- monoclinic indium germanate in C2/m, In-site Mg, optimal growth conditions for forming the defect: ML-r2SCAN with HSE06 band edges (remark: further charges may be stable) formation energy for EF in the middle of the band gap 1.41 eV
- YSbSe3 in R3m, interstitial Zn, in the growth that favours it most: ML-r2SCAN+rVV10 with HSE06 band edges (remark: further charges may be stable) formation energy for EF in the middle of the band gap 1.47 eV
- monoclinic Ta3Ac10K5Sb2O30 in P21/c, O-site N, optimal growth conditions for forming the defect: ML-r2SCAN with HSE06 band edges (remark: further charges may be stable) formation energy for EF in the middle of the band gap 2.51 eV
- tetragonal ordered Cd0.5Zn0.5SiP2 in I-4, P-site Ge: an ML model of the study of a defect (r2SCAN, against HSE06's band edges) (remark: further charges may be stable) ΔHf of the defect at EF = E_VBM + Eg/2 in its most favorable growth limit 1.07 eV
- HgSe in P4/m, Se vacancy, in the growth that favours it most: ML-r2SCAN+rVV10 with HSE06 band edges (remark: further charges may be stable) formation energy for EF in the middle of the band gap 0.74 eV
- monoclinic HfZn2O4 in C2/m, interstitial Li: an ML model of the study of a defect (r2SCAN, against HSE06's band edges) (remark: further charges may be stable) ΔHf of the defect at EF = E_VBM + Eg/2 in its most favorable growth limit -0.36 eV
- monoclinic InMg2AgSe4 in Cm, Mg-site K, optimal growth conditions for forming the defect: ML-r2SCAN+rVV10 with HSE06 band edges (remark: further charges may be stable) formation energy for EF in the middle of the band gap 1.24 eV
- cubic PtTiGe in F-43m, Ge-site Ga, optimal growth conditions for forming the defect: ML-r2SCAN with HSE06 band edges (remark: further charges may be stable) formation energy for EF in the middle of the band gap -0.33 eV
- Ca2GdNbO6 in P21/c, Gd on Nb's site, in the growth that favours it most: ML-r2SCAN with HSE06 band edges (remark: further charges may be stable) formation energy for EF in the middle of the band gap 0.18 eV
- tetragonal Sn2CsBr5 in I4/mcm, interstitial H: an ML model of the study of a defect (r2SCAN+rVV10, against HSE06's band edges) (remark: further charges may be stable) ΔHf of the defect at EF = E_VBM + Eg/2 in its most favorable growth limit 1.52 eV
- LiOH in P4/nmm, interstitial O, in the growth that favours it most: ML-r2SCAN with HSE06 band edges (remark: further charges may be stable) formation energy for EF in the middle of the band gap 2.10 eV
- monoclinic WV2O8 in Cm, O-site N, optimal growth conditions for forming the defect: ML-r2SCAN with HSE06 band edges (remark: further charges may be stable) formation energy for EF in the middle of the band gap 3.89 eV